- crystalline HfNbN2 in contact with zirconia: ML-r²SCAN (remark: a learned potential made the glass) unrelaxed Wad 1.81 J/m^2
- Ba0.5Sr0.5Ti0.5Ge0.5O3/NaTaO3 on LaScO3(001): an ML model of a dielectric-dependent hybrid + SOC (remark: this method failed a lab check) conduction band lineup (NaTaO3 measured from Ba0.5Sr0.5Ti0.5Ge0.5O3) -0.38 eV
- Ru3Cu in contact with zirconia: ML-r²SCAN (remark: a learned potential made the glass; this method failed a lab check) WF_eff 4.38 eV
- La2Ag3Au4 (space group Fmmm), (001) surface: ML-RPBE RPBE-calculated adsorption energy E_ads for HCOO -2.16 eV
- GeO1.22N0.52 gate dielectric on germanium: ML-r²SCAN with hybrid band edges (remark: a learned potential made the glass; this method failed a lab check) electron barrier height 1.07 eV
- SrBa2TeO6 (space group Fm-3m): ML-r²SCAN r2SCAN electronic dielectric constant 3.59
- amorphous Ta77Si23 oxynitride with 34% N: ML-r²SCAN (remark: a learned potential made the glass) predicted Eg including tail states 2.47 eV
- RhPd7Ag4Y12 (space group R3m): ML-r²SCAN formation energy per atom -0.67 eV per atom
- monolayer SnS2 on NiTe2: ML-r²SCAN+rVV10 with HSE06 band edges (remark: this method failed a lab check) Schottky barrier height for electrons 0.25 eV
- GaAsO4 (space group P-1): ML-r²SCAN r2SCAN electronic dielectric constant 3.31
- BeGeAsP (space group I212121), Sc on Ge's site: ML-r²SCAN with HSE06 band edges (remark: further charges may be stable) (0/1−) charge transition level above the VBM 0.05 eV
- amorphous Ge29Si13Te58: ML-r²SCAN+rVV10 (remark: a learned potential made the glass) elastic modulus 23.0 GPa
- Ca2OCl2(10-14) slab (space group R-3m): ML-r²SCAN surface formation energy 0.30 J/m^2
- MgSiWO6 (space group P42nm): ML-HSE predicted electronic band gap 3.25 eV
- Sn9Co10Pt(130) slab (space group P1): ML-RPBE Ead of N using RPBE -0.15 eV
- body-centered cubic tantalum(110) on top of hexagonal aluminum nitride (0001)A, lattice match 2: ML-r²SCAN+rVV10 with HSE06 band edges (remark: this method failed a lab check) Schottky barrier height for electrons 2.63 eV
- Zr3Se (space group P42/n): ML-r²SCAN incompressibility 119 GPa
- Mg0.125Zn0.875O/Mg0.25Cd0.25Zn0.5O on ZnO(10−10): ML-HSE06 + SOC (remark: this method failed a lab check) valence band lineup (Mg0.125Zn0.875O measured from Mg0.25Cd0.25Zn0.5O) 0.09 eV
- Ag2Y2Si3 (space group Cmcm): ML-r²SCAN ωp 2.66 eV
- amorphous Si0.71La0.29O1.54N0.21: ML-r²SCAN (remark: a learned potential made the glass) energy of formation -2.91 eV per atom
- LaGeCl (space group P-3m1): ML-r²SCAN+rVV10 rigidity modulus 18.7 GPa
- KZnPO4 (space group Cmcm), (100) surface, from the bulk band edges: ML-HSE ionization potential 7.35 eV
- Fr3FeF6 (space group Fm-3m): ML-r²SCAN+U and HSE06 low-frequency dielectric constant 8.8
- HfMnCu2S4(11-1) slab (space group C2/c), from the bulk band edges: ML-HSE ionization potential 5.86 eV